ML-r2SCAN+rVV10 predicts that amorphous S38As32Se30 (remark: a learned potential made the glass) has a Young's modulus of elasticity of 13.6 GPa.
ML-r2SCAN+rVV10 predicts that amorphous Ge–P–Te–Se (26 at.% Ge, 13 at.% P, 19 at.% Te and 42 at.% Se) (remark: a learned potential made the glass) has a Young's modulus of elasticity of 19.5 GPa.
ML-r2SCAN+rVV10 gives amorphous Ta64Hf22Ti14 oxide (remark: a learned potential made the glass) a Young's modulus of elasticity of 104 GPa.
ML-r2SCAN+rVV10 predicts that amorphous ZrC (atomic ratio Zr:C = 70:30, 2.368 g/cm3) (remark: a learned potential made the glass) has a Young's modulus of elasticity of 125 GPa.